# Approximate values from a learned model

trigonal CaMg2Bi2(0001) covered by monoclinic ZnWO4(010) / ML-r2SCAN+rVV10 with HSE06 band edges / valence offset (film less substrate): -4.58 eV
MgGeN2(010) surface [No. 33] / an ML model of the study of adsorption in HSE06+D4 (starting from r2SCAN+rVV10's structures) / adsorption energy of S by HSE06+D4: -0.50 eV
AlRa3N3(010) surface [No. 14] / ML-PBEsol / ionization energy: 1.56 eV
Cd2Sb3I [No. 15], H interstitial (H_i) / an ML model of the study of a defect (r2SCAN+rVV10, against HSE06's band edges) (remark: further charges may be stable) / defect's formation energy in mid-gap, under the growth that favours it: 1.38 eV
InxGa1−xSb (x = 0.125)/In0.375Al0.625As0.25Sb0.75 interface on In0.25Al0.75Sb(001) / ML-HSE06 with spin–orbit coupling (remark: this method failed a lab check) / electron barrier from the first layer into the second: 0.44 eV
amorphous Al0.51Si0.28Sc0.21O0.872N0.512 / ML-r2SCAN+rVV10 (remark: a learned potential made the glass) / formation energy: -2.52 eV/atom
Na2CaGeO4 [Pmn21] / ML-r2SCANh / static permittivity: 6.02
In3O4 [No. 166] / ML-r2SCAN+U+rVV10 / bulk modulus: 115 GPa
CuFeSc2C(101) surface [No. 123] / an ML model of the study of adsorption in HSE06 (starting from r2SCAN's structures) / adsorption energy of H by HSE06: -0.96 eV
Ir(110)/ML HfSe2 / ML-r2SCAN+rVV10 / unrelaxed work of separation: 1.63 J/m²
orthorhombic Mo2C(101)/trigonal ThCu2P2(10-11) interface / ML-r2SCAN+rVV10 (remark: this method failed a lab check) / work of separation: 2.75 J/m²
Au2TeS (2L) / ML-r2SCAN+rVV10 (remark: this method failed a lab check) / work of separation: 0.397 J/m²
NbFeYCaO6 [No. 4] / ML-r²SCAN / energy of formation: -3.00 eV/atom
Mn2In2Ge3Te [P21/m] / ML-r2SCAN+rVV10 / energy of formation: -0.08 eV/atom
MoNi3 on BP(001) / ML-r2SCAN with HSE06 band edges (remark: this method failed a lab check) / electron barrier: 1.32 eV
Ti4SiB7 [Pmmm], (010) surface / ML-RPBE / adsorption energy of H by RPBE: -0.42 eV